Approximate values: calculated results with some random noise added.

The entry for the MgZn/a-HfO2 interface (remark: a learned potential made the glass) records the approximate r2SCAN unrelaxed work of adhesion as 1.50 J/m².
Here the unrelaxed work of adhesion for largely disordered Pb on amorphous HfO2 with 7 O/nm² between them (remark: a learned potential made the glass) is given by approximate r2SCAN as about 3.34 J/m².
Approximate r2SCAN puts the unrelaxed work of adhesion for crystalline Re on amorphous ZrO2 with 4.5 O/nm² between them (remark: a learned potential made the glass) at about 2.0 J/m².
The approximate r2SCAN functional places the unrelaxed work of adhesion for the AlLu/a-SiO2 interface (remark: a learned potential made the glass) at about 2.3 J/m².
Turning to the Bi3Tl/a-HfO2 interface (remark: a learned potential made the glass), the approximate r2SCAN unrelaxed work of adhesion amounts to 0.8 J/m².
